Within ML-r2SCAN, Cu1 Ge1 O12 P4 [C2/c] is found to have a universal anisotropy index of 1.70.
Ca1 O2 [P1] was studied in ML-r2SCAN and HSE06, where its reflectance below the gap equals 0.069.
Within ML-r2SCAN, Sr3Cu4As4 [Pmmm] is found to have a resistivity times mean free path along worst axis of 261 ×10⁻¹⁶ Ω m².
Within ML-r2SCAN+rVV10 and r2SCAN, Al1 Se3 Te1 Tl1 Zn1 [P1] is found to have a largest thickness coupling k2 of 1.33 %.
Ac2Fe2O7 [Fd-3m] was studied in ML-r2SCAN+U, where its reflectance (450 nm) equals 22.9 %.
Al2 La6 Rh6 Zn3 [Amm2] was studied in ML-r2SCAN, where its least unscreened plasma energy over polarisations equals 2.15 eV.
At3 Y1 [R-3] (at 300 K) was studied in ML-r2SCAN+rVV10, where its lattice thermal conductivity (c) equals 0.45 W/(m K).
Ge2 Ru1 Sc2 [C2/m] was studied in ML-r2SCAN, where its elastic constant (C33) equals 209 GPa.